Surrogate-model predictions

Task: estimate the ML-HSE06 result for the Y-on-Hf substitution with a single Hf atom replacing O as its nearest neighbour in monoclinic HfO2 (remark: shallow levels aren't counted).
Answer: transition level above valence band (+5/+3) 2.44 eV

Task: estimate the ML-predicted HSE06 result for the Be_Si-N_i complex in 4H-SiC in P63mc.
Answer: binding energy (positive if they attract) (Be_Si(-1) + N_i(0) → Be_Si–N_i(-1)) 2.4 eV

Task: estimate the surrogate HSE06 result for As on N's site next to Lu on Si's site in β-Si3N4 in P63/m.
Answer: binding energy (positive if they attract) (As_N(+2) + Lu_Si(+1) + h⁺ → As_N–Lu_Si(+4)) 2.95 eV

Task: estimate the estimated HSE06 result for the F-on-Si substitution with Te at a site normally held by Si as its nearest neighbour in diamond cubic Si in Fd-3m (remark: shallow levels aren't counted).
Answer: +2/+1 thermodynamic level (from VBM) 0.15 eV